Machine-learning estimates for known or invented materials (not first-principles results):

With ML-r2SCAN meta-GGA, we obtain for Ru2Er3Ge2Si (Cmcm, No. 63) a bulk elastic modulus of 118 GPa.

With ML-r2SCAN meta-GGA, we obtain for ZnSiO3 (Cc) a bulk elastic modulus of 57 GPa.

With ML-r2SCAN meta-GGA, we obtain for the potassium sodium gallium oxide KNaGa2O4 (I-4, No. 82) a bulk elastic modulus of 74 GPa.

Calculations on rhodium diphosphide (RhP2) (Pnnm, No. 58) with ML-r2SCAN meta-GGA yield a bulk elastic modulus of 182 GPa.